ML-r2SCAN with HSE06 band edges predicts that magnesium substituting for zinc in monoclinic Zn2Sn2SbP3 (#5) (at the allowed chemical potentials that minimize its formation energy) (remark: further charges may be stable) has a formation energy at the VBM for charge state +1 of 0.85 eV.